ML estimates for materials that may not exist:

compound & space group & system & functional & remark & result \\
\hline
non-crystalline Si₀.₉₇Al₀.₀₃O₁.₁N₀.₅₉ & - & - & ML-r2SCAN with HSE06's shift & a learned potential made the glass; this method failed a lab check & estimated Tauc gap 5.43 eV \\
Er2CoIr & P4/mmm & - & ML-DFT (r2SCAN) & 4f levels left out & estimated band gap 0.00 eV \\
P63cm YInO3(11-20) on Fm-3m Li2O(111) & - & - & ML-r2SCAN+rVV10 & this method failed a lab check & work of separation 1.02 J/m² \\
a-Zr₇₂Mo₄B₂₄ (at.%) & - & - & ML-DFT (r2SCAN) & a learned potential made the glass & density 6.38 g/cm³ \\
orthorhombic HfGe₂(010) grown on rhombohedral NaRhO₂(101̄4) & - & - & ML-r2SCAN+rVV10 & this method failed a lab check & work of separation 2.38 J/m² \\
Ti2Ga3 on Ge(001) & - & - & ML-r2SCAN with HSE06 band edges & this method failed a lab check & electron barrier 0.47 eV \\
GaRh9Sb2 & P4/mmm & - & ML-DFT (r2SCAN) & - & estimated band gap 0.00 eV \\
cubic Ir(111) grown on cubic Ir₂P(100) & - & - & ML-r2SCAN+rVV10 & this method failed a lab check & work of separation 5.86 J/m² \\
hexagonal MgAl₄V₅O₁₆ (magnesium aluminum vanadium oxide) & P6₃/mcm & - & ML-r2SCAN+U & - & formation energy -2.84 eV/atom \\
a-Mo₅₀Ti₂₈Ta₂₂ (at.%) & - & - & ML-DFT (r2SCAN) & a learned potential made the glass & density 9.95 g/cm³ \\
monoclinic Bi₂Si₂O₇ & C2/m & H at an interstitial site & an ML model of the study of a defect (r2SCAN, against HSE06's band edges) & further charges may be stable & defect's formation energy in mid-gap, under the growth that favours it 0.45 eV \\
CsCaScWO6 & P4/nmm & (001) surface & ML-DFT (r2SCAN) & - & ionization energy 3.40 eV \\
non-crystalline (SiO₂)₀.₇₄(Al₂O₃)₀.₀₈₇(B₂O₃)₀.₀₆₉(CaO)₀.₁₀₄ & - & - & ML-r2SCAN+rVV10 & a learned potential made the glass & Young's modulus 63 GPa \\
monoclinic W₂Y₂Si₂C & C2/m & - & ML-DFT (r2SCAN) & - & bulk modulus 151 GPa \\
BeO & P42/mnm & Br on O's site & ML-r2SCAN with HSE06 band edges & further charges may be stable & transition level above valence band (+1/0) 7.30 eV \\
tetragonal MnIr(112)/cubic Lu₂Ti₂O₇(100) & - & - & ML-r2SCAN+rVV10 with HSE06 band edges & this method failed a lab check & electron barrier 1.08 eV \\
monoclinic ordered BeGeAs₀.₅P₁.₅ & C2 & Be-site Li & ML-r2SCAN with HSE06 band edges & further charges may be stable & transition level above valence band (0/-1) 0.03 eV \\
rhombohedral Ti₅Al₂C₃(0001)/cubic ZnTe(110) & - & - & ML-r2SCAN+rVV10 with HSE06 band edges & this method failed a lab check & electron barrier 0.58 eV \\
amorphous HfO₂–Pb₃Ta interface & - & - & ML-DFT (r2SCAN) & a learned potential made the glass & unrelaxed work of separation 0.33 J/m² \\
NbTiHf & Pnma & (111) surface & ML-DFT (r2SCAN) & - & surface energy 2.09 J/m2 \\
AlAsSb (Sb fraction 0.5625)/In₀.₅Al₀.₄₃₇₅Ga₀.₀₆₂₅As₀.₈₇₅Sb₀.₁₂₅ interface on InP(001) & - & - & ML-HSE06 with spin–orbit coupling & this method failed a lab check & hole barrier from the first layer into the second 0.09 eV \\
non-crystalline Si₇As₁₆Sb₁₄Se₆₃ (at.%) & - & - & ML-r2SCAN+D3 & a learned potential made the glass & estimated gap without tail states 1.71 eV \\
cubic MoAl₇ intermetallic & Fm3̄m & (110) face & ML-DFT (r2SCAN) & - & surface energy 1.15 J/m2 \\
amorphous Zr35Cu39Al14Ta12 & - & - & ML-DFT (r2SCAN) & a learned potential made the glass & formation energy -0.09 eV/atom \\
orthorhombic Ir₅B₁₆ (iridium boride) & Pmma & neutral B vacancy defect, B-rich & ML-DFT (r2SCAN) & - & formation energy 0.40 eV \\
orthorhombic ordered Ba₁.₅Sr₁.₅SbP & Fdd2 & - & ML-r2SCAN+rVV10 & - & mean electron effective mass 0.47 m_e \\
Pm-3m PdCu3(100) on Cmcm DyCl3(001) & - & - & ML-r2SCAN+rVV10 & this method failed a lab check & work of separation 0.51 J/m² \\
orthorhombic CsHoZnSe₃ (cesium holmium zinc selenide) & Cmcm & - & ML-r2SCAN+rVV10 & - & hole mass 0.66 m_e \\
LiVRuGe & F-43m & - & ML-DFT (r2SCAN) & - & mean electron effective mass 0.48 m_e \\
AgHg2AlTe4 & I4/mmm & - & ML-G0W0 with spin-orbit coupling & - & estimated band gap 0.45 eV \\
TaN & P-6m2 & - & ML-DFT (r2SCAN) & - & mean linear thermal expansion at 300 K 4.1 ppm/K \\
Si with an amorphous Sc₀.₆Ti₀.₄O₁.₄₆N₀.₁₆ overlayer & - & - & ML-r2SCAN with hybrid band edges & a learned potential made the glass; this method failed a lab check & electron barrier 0.57 eV \\